These calculated values have been blurred a little, so none is exact

{"compound": "SiO2", "space_group": "P3221", "system": "interstitial phosphorus (P_i) diffusion, α-quartz, singly negative", "method": "approximate HSE06", "migration barrier (along [0 0 1]) [eV]": 1.27}